La5Al4Fe8 in I-42m, (001) surface by ML-DFT (r2SCAN) => work function Φ 2.85 eV
(0001) Sc2Cu6Al surface in P-3m1 by ML-DFT (r2SCAN) => work function Φ 4.01 eV